Predictions of a model fitted to DFT for known or invented materials

- Cu2NiGeTe2S2 (P-1): ML-r2SCAN+rVV10 predicted energy gap 0.00 eV